ML-r2SCAN+rVV10 gives iridium(001) deposited on hafnium disilicide (101) (C49 type) (remark: this method failed a lab check) a work of separation of 5.14 J/m².